## Ac2CoCrO6 (space group No. 14)
ML-r2SCAN+U results
vibrational free energy (200 K): 47.7 meV/atom

## WRu7 (space group No. 225)
ML-r2SCAN results
vibrational free energy (200 K): 14.4 meV/atom